{"formula": "ordered Hf0.5Ti0.5Rh(110)", "sg": "#225", "xc": "an ML model of the study of adsorption in HSE06 (starting from r2SCAN's structures)", "F adsorption energy (HSE06) [eV]": -2.10}
{"formula": "GdMo5O8", "sg": "#14", "xc": "ML-r2SCAN+U+rVV10", "enthalpy of formation [eV/atom]": -2.14}
{"formula": "Si0.61Al0.28La0.06Ti0.05Ox glass", "xc": "ML-r2SCAN", "remark": "a learned potential made the glass", "formation energy per atom (ΔEf) [eV/atom]": -3.03}
{"formula": "monolayer PtTe2 on Pd(111)", "xc": "ML-r2SCAN+rVV10 with HSE06 band edges", "remark": "this method failed a lab check", "Schottky barrier to the conduction band [eV]": 1.03}
{"formula": "BaS2Te2Tm2", "sg": "#4", "xc": "ML-HSE06", "remark": "4f levels left out", "predicted energy band gap [eV]": 1.76}
{"formula": "aluminum boron oxide glass (B/(Al+B) = 0.15)", "xc": "ML-r2SCAN+rVV10", "remark": "a learned potential made the glass", "formation energy per atom (E_form) [eV/atom]": -3.11}
{"formula": "C6H12O2", "sg": "P-1", "case": "Cl on O's site", "xc": "ML-r2SCAN+rVV10 with HSE06 band edges", "remark": "further charges may be stable", "E(-/0) - E_VBM [eV]": 5.86}
{"formula": "Zr6Ni7Ga16", "sg": "Fm-3m", "xc": "ML-r2SCAN", "bare plasma frequency ωpl [eV]": 2.41}
{"formula": "CuMnO5Sc2", "sg": "#187", "xc": "ML-r2SCAN+U", "direction-averaged coefficient of linear thermal expansion (CLTE) at 300 K [ppm/°C]": 5.6}
{"formula": "Al3CaIr", "sg": "#221", "xc": "ML-r2SCAN", "bare plasma frequency ωpl [eV]": 3.05}
{"formula": "In0.625Al0.375As0.6875Sb0.3125–GaSb heterointerface on a (110) GaSb substrate", "xc": "ML-HSE06 + SOC", "remark": "this method failed a lab check", "VBO (In0.625Al0.375As0.6875Sb0.3125 − GaSb) [eV]": -0.50}
{"formula": "AsHg2LiS4(001)", "sg": "#121", "xc": "ML-r2SCAN", "surface energy [J m-2]": 0.17}